Values estimated by a neural network for materials that may not exist

| Compound | Functional | Remark | Energy per unit area required to separate the layers [J m⁻²] |
|---|---|---|---|
| bilayer of LaAgSb2Se6 | ML-r2SCAN+rVV10 | this method failed a lab check | 0.35 |
| bilayer Al2Pb2O5(OH)4 | ML-r2SCAN+rVV10 | this method failed a lab check | 0.60 |
| bilayer of VCl2 | ML-r2SCAN+rVV10 | this method failed a lab check | 0.20 |
| bilayer of AsGeTe3 | ML-r2SCAN+rVV10 | this method failed a lab check | 0.32 |
| bilayer of ZnZr4H2O4(H2O)2 | ML-r2SCAN+rVV10 | this method failed a lab check | 0.53 |
| bilayer of SbOAs | ML-r2SCAN+rVV10 | this method failed a lab check | 0.33 |
| bilayer of MgPTe3 | ML-r2SCAN+rVV10 | this method failed a lab check | 0.25 |
| bilayer of AlS | ML-r2SCAN+rVV10 | this method failed a lab check | 0.23 |
| bilayer of CaBr2 | ML-r2SCAN+rVV10 | this method failed a lab check | 0.17 |
| bilayer of NbOBr2 | ML-r2SCAN+rVV10 | this method failed a lab check | 0.23 |
| bilayer of TaNi2ClSe | ML-r2SCAN+rVV10 | this method failed a lab check | 0.33 |
| bilayer of LiSbO2 | ML-r2SCAN+rVV10 | this method failed a lab check | 0.28 |